This document contains no calculations or measurements, only machine-learned estimates of what each named method would give. Some random noise has been added.

In the ML-estimated r2SCAN description of the Pt(001)/PtCoO2(01-12) (delafossite structure) stack with O at a dose of 7.2e14 cm^-2 between the layers (remark: not checked against measurements), the relaxed film-substrate work of separation is 1.8 J/m2.
Result for the first-neighbour pair formed by interstitial H and one Sn atom in place of a host Al atom in wurtzite AlN, ML-estimated HSE06 level, association energy (energy released on pairing, with all species neutral): 1.2 eV.
In ML-estimated HSE06, the complex binding energy (sum of the two neutral formation energies minus that of the neutral pair) associated with one N atom in an interstitial position directly beside an extra F atom between lattice sites in ZnO is about 1.7 eV.
If you need the neutral-interstitial binding energy for the N interstitial attached to a vacancy with four C on neighbouring lattice sites in Ge, ML-estimated HSE06 gives about 3.14 eV.
ML-estimated HSE06 defect binding energy (pair and separate parts all uncharged, positive means bound) for interstitial Li adjacent to Sr on the Si sublattice in SiGe: about 1.53 eV.
